Surrogate-model predictions for known or invented materials (not calculations):

Within ML-r2SCAN meta-GGA, Ca2LuNbS6 (P3c1) is found to have a bulk modulus of 57 GPa. amorphous Zn0.71Hf0.29O0.52N0.52 was studied in ML-r2SCAN with HSE06's shift (remark: a learned potential made the glass; this method failed a lab check), where its estimated Tauc gap equals 2.54 eV. A (301) slab of FePt8 (I4/mmm) was studied in ML-RPBE, where its adsorption energy of N by RPBE equals 0.52 eV. amorphous Co65Al35 oxynitride with 50% N was studied in ML-r2SCAN with HSE06's shift (remark: a learned potential made the glass; this method failed a lab check), where its estimated Tauc gap equals 3.10 eV. Within ML-r2SCAN+rVV10, amorphous Se96Ge4 (remark: a learned potential made the glass) is found to have a Young's modulus of 11.5 GPa. rhombohedral RbSmSe2 (10-14) with a hexagonal Mg (10-10) overlayer was studied in ML-r2SCAN+rVV10 (remark: this method failed a lab check), where its work of separation equals 0.53 J/m². Within an ML model of a dielectric-dependent hybrid with spin–orbit coupling, the Sr0.5Pb0.5Zr0.5Hf0.5O3/LaGaO3 heterojunction, strained to LaGaO3 (001) (remark: this method failed a lab check) is found to have a hole barrier from the first layer into the second of 1.01 eV. P2Pb2Se6 (R32) was studied in ML-r2SCAN and r2SCAN+rVV10, where its static dielectric constant equals 28.9.